HgInGa2As3Se in Pc | ML-hybrid DFT (HSE06) | predicted band gap: 0.7 eV
NiSn3O6 in Pcca | ML-HSE06 with spin-orbit coupling | predicted band gap: 1.3 eV
CdZn4S5 in Imm2 | ML-hybrid DFT (HSE06) | predicted band gap: 3.0 eV
KNiW2O10 in R-3 | ML-hybrid DFT (HSE06) | predicted band gap: 2.1 eV
K3PaF8 in I4/mmm | ML-DD-RSH-CAM with spin-orbit coupling | predicted band gap: 10.7 eV
Mg2Zr3CuO9 in P-1 | ML-PBE0 | predicted band gap: 4.5 eV
Na4W11Si18 in P4/nmm | ML-hybrid DFT (HSE06) | predicted band gap: 0.0 eV
KGaBiH in P3m1 | ML-hybrid DFT (HSE06) | predicted band gap: 0.5 eV
ReNClF5 in P21/m | ML-hybrid DFT (HSE06) | predicted band gap: 3.1 eV
K5Pb3AuI12 in Pm | ML-HSE06+D3 | predicted band gap: 2.7 eV
Ru2P2S in P21/c | ML-hybrid DFT (HSE06) | predicted band gap: 0.2 eV
C7H7MnN7O in Cc | ML-hybrid DFT (HSE06) | predicted band gap: 3.6 eV
Lu2AlInCu2Te3S3 in P1 | ML-hybrid DFT (HSE06) | predicted band gap: 1.6 eV
Y3Zr9Pt9Au3Sb16 in P1 | ML-hybrid DFT (HSE06) | predicted band gap: 0.9 eV
tohdite (Al5O7(OH)) | ML-hybrid DFT (HSE06) | predicted band gap: 7.3 eV
NaHgCrCl6 in P-31c | ML-hybrid DFT (HSE06) | predicted band gap: 3.7 eV